ML-r2SCAN+U gives a Vac_{Mg}^0 center in Bi2MgMnO6 (space group R-3) (Mg-rich limit) a formation energy of 7.94 eV.